Every entry in this file is a machine-learned estimate of what the listed functional would return, not a calculated or measured result. Some random noise has been added.

For a platinum substitutional on tungsten paired with a selenium vacancy in 2H-tungsten(IV) selenide (P6<sub>3</sub>/mmc, No. 194), the binding energy (positive if they attract) (between neutral defects) expected from estimated HSE06 is about 1.3 eV.
For the Sb(0001)/A-type sesquioxide-type La2O3(0001) interface with 5.0 atoms of O per square nanometre (remark: this method failed a lab check: a work of adhesion's change between two substrates), the estimated r2SCAN+rVV10 relaxed separation work is 0.9 J m⁻².
If you need the relaxed film-substrate work of separation for an overlayer of In(101) on paratellurite-type TeO2(101) with a sheet density of 5.8e14 N atoms per cm² at the buried interface (remark: this method failed a lab check: a work of adhesion's change between two substrates), estimated r2SCAN+rVV10 gives about 0.56 J m⁻².
The estimated HSE06 functional places the binding energy of the added interstitial for the complex formed when interstitial Mo joins a complex of one vacancy and three Sn on adjoining lattice sites in Ge (remark: all defects neutral) at 2.05 eV.
When Zr on Si's site next to interstitial N in diamond cubic Si (Fd-3m) is treated with estimated HSE06, the pairing energy for neutral defects (energy released on pairing) is 1.9 eV.
The estimated HSE06 pair binding energy for neutral pair from neutral constituents (positive if bound) for Bi on O's site next to Cl on O's site in alpha-SnO (P4/nmm) is about 0.6 eV.
Density functional theory with estimated HSE06 puts the total association energy (energy released when the vacancy and all dopants come together, all species neutral) for a vacancy whose nearest neighbours include two Te and two In in diamond-cubic Ge (Fd-3m) at 6.6 eV.
The estimated HSE06 prediction for the binding energy (positive if they attract) (between neutral defects) of the H_i-Cu_i complex in Al1 As1 is 1.25 eV.
